Estimates, from a fitted model

Columns: ML-estimated melting point [K]; ML-estimated formation energy [eV/atom]; ML-estimated average atomic volume [Å³/atom]
SrZrF6 (strontium hexafluorozirconate): 1144 -4.09 16.00
Sr(BrO3)2 (strontium bromate) [#205]: 793 -0.81 16.24
InPt: 1519 -0.55 19.33
Cl2O13Sr5Yb6: 2325 -3.45 15.88
Co3Ge2STe [#12]: 1108 -0.28 15.35
CsF16K3ScSm3: 1137 -3.94 16.13
EuHgSiSe4: 1142 -1.04 26.9
Cd17Y2: 934 -0.19 21.8
F10HfPb3: 1008 -2.93 14.64
F2: 78.0 -0.22 15.15
Cl5H4Rb [#88]: 277 -1.04 22.7
Er26In9Re8: 1588 -0.40 25.0
F4KOP [#14]: 565 -2.94 15.01
Br4Pb: 394 -0.56 36.1
Ni5Si3: 1448 -0.49 11.26
Br11H2P3: 296 -0.38 29.6